These calculated values have been blurred a little, so none is exact

Task: estimate the approximate HSE06 result for the O_i defect directly beside an extra O atom between lattice sites in diamond cubic Si (space group Fd-3m).
Answer: binding energy in the neutral charge state 0.98 eV

Task: estimate the approximate HSE06 result for B on C's site next to F on C's site in 4H-SiC.
Answer: binding energy for all-neutral constituents 3.26 eV

Task: estimate the approximate HSE06 result for a nearest-neighbor pair of substitutional nitrogen on the oxygen sublattice and hafnium at a zirconium site in monoclinic ZrO2.
Answer: binding energy (positive if they attract) (Hf_Zr(0) + N_O(+4) → Hf_Zr–N_O(+4)) -0.11 eV

Q: What does approximate HSE06 give for a vacancy left by a missing Si atom with the C_Si substitutional defect as its nearest neighbour in zinc-blende SiGe (space group F-43m) (an ordered alloy) (remark: C_Si–v_Si(-2) can rearrange into a lower defect; C_Si–v_Si can rearrange into a lower defect; C_Si(0) can rearrange into a lower defect)?
A: The equilibrium binding energy at the conduction band's bottom is 0.13 eV.

Q: What does approximate HSE06 give for Al substituting for Ga immediately neighbouring the S_O substitutional defect in monoclinic Ga2O3 (remark: Al_Ga–S_O(+6) can rearrange into a lower defect; Al_Ga–S_O(+6) may not be converged; the host may rearrange around Al_Ga–S_O(+6); S_O(+4) may not be converged; the host may rearrange around S_O(+4))?
A: The fixed-charge binding energy (q = +6) is 0.46 eV.

Task: estimate the approximate HSE06 result for a complex of substitutional Al on the Si sublattice and an extra, interstitial Cu atom in α-quartz SiO2 (space group P3221).
Answer: binding energy when E_F lies at mid-gap 1.49 eV

Q: What does approximate HSE06 give for Be on In's site next to a vacancy of P in ZB InP?
A: The binding energy of the complex formed via Be_In(-1) + v_P(+3) → Be_In–v_P(+2) is 1.34 eV.

Task: estimate the approximate HSE06 result for As on Ge's site next to P on Ge's site in germanium.
Answer: binding energy when E_F lies at the valence band's top -0.5 eV